# Approximate values from a learned model (not calculations)

Crystal; Method; Remark; Schottky barrier to the conduction band [eV]
tetragonal TiAl(101)/AgPN₂(100) (I4̄2d) Schottky contact; ML-r²SCAN+rVV10 with HSE06 band edges; this method failed a lab check; 1.65